Estimates, from a fitted model

For each compound: ML-estimated highest phonon frequency [cm⁻¹]; ML-estimated room-temperature thermal conductivity [W/(m K)]
iron iridium oxide Fe₂Ir₂O₇ = 728, 30
Hf-Mg-Sn compound Hf₃Mg₂Sn₄ = 266, 12
Al0.12Ga0.38In0.5P0.95Os0.05 = 419, 6.3
Ca₃N₂Si₂ = 734, 14
Y-Ca compound Y₀.₃Ca₀.₇ = 172, 14
lithium platinum selenide Li₂PtSe₂ = 333, 2.0
Tb₆VAgN₂O₁₇ = 1142, 1.5
cesium cerium beryllium iodide Cs₂CeBe₃I₁₂ = 400, 0.61